Estimates, from a fitted model

Columns: ML-estimated relative permittivity; ML-estimated Debye temperature [K]; ML-estimated α_L [10⁻⁶/K]; ML-estimated band gap [eV]
Mg0.99Co0.01O: 9.7 940 11.7 6.34
Sr4YbBi3O10: 19.7 290 10.3 2.84
BaMg(GeO3)2: 9.3 410 9.4 4.89
InSb0.98As0.02: 16.9 210 5.0 0.17
K3Mn3AlAs4: 12.4 230 21.2 0.99
Rb2YMoPO8: 8.8 300 15.9 3.40
Ca2ErPO6: 13.7 520 9.7 6.24
Sr4GdB3O10: 10.7 410 9.5 5.82
Mg4B6O13: 6.5 880 6.4 7.88
Sr3Nb3BO12: 31.0 430 9.0 3.85
AgBiMoTeO8: 25.6 290 10.0 2.60
AgCGe0.02N0.98: 5.9 190 18.1 4.38
AsCO3: 6.7 260 30.5 4.90
N2SO8: 4.28 240 33.1 4.22
Co0.99V0.01CO3: 7.5 550 12.5 3.78
EuHo3O6: 14.9 380 7.3 4.11